Machine-learning estimates for real and hypothetical materials (not calculations).

ML-HSE06 gives the (310) Mo<sub>4</sub>InSe<sub>8</sub> surface in F-43m (from the bulk band edges) an ionization potential (IP) of 5.37 eV.
ML-r2SCAN+rVV10 predicts that amorphous Ga-Zn-Hf-O (cation ratio Ga:Zn:Hf = 54:30:16) (remark: a learned potential made the glass) has a modulus of elasticity of 110 GPa.
ML-PBEsol gives Fe<sub>2</sub>LuC<sub>2</sub> in P6<sub>3</sub> a shear modulus μ of 92 GPa.
ML-r2SCAN+rVV10 with HSE06 band edges gives HfO<sub>2</sub>(110) [Fm-3m] with a Ba<sub>2</sub>PCl(0001) [R-3m] overlayer a valence-band edge of Ba<sub>2</sub>PCl above that of HfO<sub>2</sub> of 2.87 eV.